| Formula | Symmetry | Case | Theory | Result |
|---|---|---|---|---|
| CdBeS2 | No. 33 | (1 1 0) face | ML-DFT-r2SCAN | surface energy σ 0.49 J/m^2 |
| Fr3ZnF6 | Fm-3m | - | ML-DFT-r2SCAN | formation energy from the elements -2.55 eV per atom |
| GdCo3B2 | No. 191 | (10-10) face | ML-DFT-r2SCAN | WF 3.68 eV |
| SnSb2F12 | No. 2 | - | ML-r2SCAN+rVV10 | shear modulus of elasticity 12.3 GPa |